Mo<sub>2</sub>RuBr<sub>12</sub> (space group C2/m) was studied in ML-r2SCAN+U+rVV10, where its energy difference from the first conduction band to the next with the same spin equals 0.0 eV.

Within ML-r2SCAN+rVV10, CuAsPF<sub>12</sub> (space group P-1) is found to have an E<sub>ZPE</sub> of 70 meV per atom.

ZnBe<sub>2</sub>MoO<sub>6</sub> (space group R3) was studied in ML-r2SCAN+U+rVV10, where its saturation magnetization equals 0.01 T.

Within ML-DFT-r2SCAN, Ce3AgSi3 (space group C2/m) is found to have a Ranganathan–Ostoja-Starzewski anisotropy index of 0.24.